Machine-learning estimates (not calculations):

With ML-DFT (r2SCAN), we obtain for amorphous Ga42Sn40In18 oxide (remark: a learned potential made the glass) a static dielectric constant of 13.8.

With ML-DFT (r2SCAN), we obtain for B2O3-CaO-Nb2O5-Al2O3 glass (molar ratio 48.8:34.7:9.9:6.6) (remark: a learned potential made the glass) a static dielectric constant of 7.8.